Rough figures, taken from calculations and perturbed at random

Crystal, Space group, Case, Method, Remark, Result
monoclinic HfO₂, "P2₁/c, #14", nearest-neighbor Ti_{Hf}–Sr_{Hf} pair, approximate HSE06, the host may rearrange around Sr_Hf–Ti_Hf(0); the host may rearrange around Sr_Hf(0), binding energy (positive if they attract) (between neutral defects) 0.88 eV
monoclinic Ga₂O₃, -, nearest-neighbor Hᵢ–Ti_{Ga} pair, approximate HSE06, -, binding energy (positive if they attract) (between neutral defects) 0.3 eV
cubic Sc₂O₃, -, nearest-neighbor Hᵢ–V_{O} pair, approximate HSE06, -, binding energy (positive if they attract) (v_O(+2) + H_i(+1) → v_O–H_i(+3)) -0.22 eV
wurtzite GaN, "P6₃mc, #186", nearest-neighbor Li_{Ga}–Fe_{Ga} pair, approximate HSE06, -, binding energy (positive if they attract) (Fe_Ga(0) + Li_Ga(+1) → Fe_Ga–Li_Ga(+1)) 0.52 eV